- NaLiAl3SbTe4 (Amm2): ML-r2SCAN+rVV10 predicted band gap E_g 1.4 eV